Task: estimate the ML-r²SCAN+rVV10 result for Al2 Ba1 Ca2 Sb4 in C2/m.
Answer: reflectance (650 nm) 39.3 %

Q: What does ML-r2SCAN give for In1 Mg5 Sn6 in Immm?
A: The reflectance (650 nm) is 77.9 %.

Task: estimate the ML-r2SCAN result for CaZn4Si3Pt5Rh3 in Cmcm.
Answer: reflectance (650 nm) 56.5 %

Task: estimate the ML-r2SCAN result for Ge6 Ru7 Ti4 in Im-3m.
Answer: reflectance (650 nm) 57.9 %

Q: What does ML-r2SCAN give for Y3Rh4B4C3 in I4/mmm?
A: The reflectance (650 nm) is 49.2 %.

Q: What does ML-r2SCAN give for Au2 Ca1 Ga7 in I4/mmm?
A: The reflectance (650 nm) is 71.1 %.

Task: estimate the ML-r2SCAN result for Ir1 Si1 Ti6 in Pm-3.
Answer: reflectance (650 nm) 65.2 %

Task: estimate the ML-r2SCAN result for Pt2 Rh1 Sn3 Sr3 in P-62m.
Answer: reflectance (650 nm) 51.1 %

Task: estimate the ML-r2SCAN result for Al1 Au2 Hf1 in Fm-3m.
Answer: reflectance (650 nm) 60.0 %

Task: estimate the ML-r2SCAN result for Zr3Zn2In in P4/mmm.
Answer: reflectance (650 nm) 50.9 %

Q: What does ML-r2SCAN give for Cr8 Mn8 Nb8 Pd1 Ti7 in R3?
A: The reflectance (650 nm) is 58.3 %.

Q: What does ML-r2SCAN give for Nb1 Ni9 Zr2 in P4/mmm?
A: The reflectance (650 nm) is 63.1 %.

Task: estimate the ML-r2SCAN result for Mg1 Rh2 W1 in Fm-3m.
Answer: reflectance (650 nm) 47.4 %

Q: What does ML-r²SCAN+rVV10 give for Si4ZnGa in R-3?
A: The reflectance (650 nm) is 44.5 %.

Q: What does ML-r2SCAN give for Au5 Ga5 La3 Pr12 Sn2 in Amm2?
A: The reflectance (650 nm) is 53.9 %.

Q: What does ML-r2SCAN give for Au2 Ga1 La2 in C2/m?
A: The reflectance (650 nm) is 58.1 %.